Output of a DFT surrogate for known or invented materials

Task: estimate the ML-DFT-r2SCAN result for tetragonal Zr₂HfN₄ (I-42d).
Answer: predicted band gap 1.1 eV

Task: estimate the ML-DFT-r2SCAN result for orthorhombic SrZrTe₈Pd₁₂ (Fmm2).
Answer: predicted band gap 0.0 eV